Output of a DFT surrogate for real and hypothetical materials (not first-principles results):

We ran an ML model of a dielectric-dependent hybrid + spin-orbit coupling on the junction between SrZrxTi1−xO3 (x = 0.25) and BaTiO3, (001) orientation, at the in-plane lattice constant of SrTiO3 (remark: this method failed a lab check) and found that its conduction band offset of BaTiO3 with respect to SrZr0.25Ti0.75O3 is -0.14 eV.
When Ba0.5Sr0.5Sn0.5Ti0.5O3/PbZr0.25Ge0.75O3 on SrTiO3(001) is calculated with an ML model of a dielectric-dependent hybrid + spin-orbit coupling (remark: this method failed a lab check), the conduction band offset of PbZr0.25Ge0.75O3 with respect to Ba0.5Sr0.5Sn0.5Ti0.5O3 is -0.96 eV.
We ran an ML model of a dielectric-dependent hybrid + spin-orbit coupling on the junction between KTaxNb1−xO3 (x = 0.25) and KNbO3, (001) orientation, at the in-plane lattice constant of LaInO3 (remark: this method failed a lab check) and found that its conduction band offset of KNbO3 with respect to KTa0.25Nb0.75O3 is -0.10 eV.
When the junction between SrHfxGe1−xO3 (x = 0.75) and PbTiO3, (001) orientation, at the in-plane lattice constant of KTaO3 is calculated with an ML model of a dielectric-dependent hybrid + spin-orbit coupling (remark: this method failed a lab check), the conduction band offset of PbTiO3 with respect to SrHf0.75Ge0.25O3 is -2.71 eV.
When the junction between SrTiO3 and YLuO3, (001) orientation, at the in-plane lattice constant of PbZrO3 is calculated with an ML model of a dielectric-dependent hybrid + spin-orbit coupling (remark: this method failed a lab check), the conduction band offset of YLuO3 with respect to SrTiO3 is 3.04 eV.
When K0.5Na0.5TaO3/KTa0.5Sb0.5O3 on AgTaO3(001) is calculated with an ML model of a dielectric-dependent hybrid + spin-orbit coupling (remark: this method failed a lab check), the conduction band offset of KTa0.5Sb0.5O3 with respect to K0.5Na0.5TaO3 is 0.99 eV.
We ran an ML model of a dielectric-dependent hybrid + spin-orbit coupling on the junction between β-Al1.25In0.5Ga0.25O3 and β-Ga2O3, (−201) orientation, at the in-plane lattice constant of β-Al1.25Ga0.75O3 (remark: this method failed a lab check) and found that its conduction band offset of β-Ga2O3 with respect to β-Al1.25In0.5Ga0.25O3 is -0.52 eV.
When the junction between K0.5Ag0.5Ta0.5Nb0.5O3 and KNbO3, (001) orientation, at the in-plane lattice constant of BaTiO3 is calculated with an ML model of a dielectric-dependent hybrid + spin-orbit coupling (remark: this method failed a lab check), the conduction band offset of KNbO3 with respect to K0.5Ag0.5Ta0.5Nb0.5O3 is -0.36 eV.